tetragonal AlZn$_4$Ag$_4$ (I4/mmm) / ML-r²SCAN / elastic stiffness constant C$_{12}$ 63 GPa
triclinic InNbTa$_4$Hf$_2$ (P1) / ML-r²SCAN / luminous transmittance of a 10 nm thick film 24.4 %
monoclinic ZrHf$_4$C$_4$ (Cm) / ML-r²SCAN / intensity reflection coefficient at 650 nm 44.1 %
CsNa2Ni2F7 (I4/mmm) / ML-r²SCAN / hole effective mass m$_h$* in the (001) plane 9.1 m_e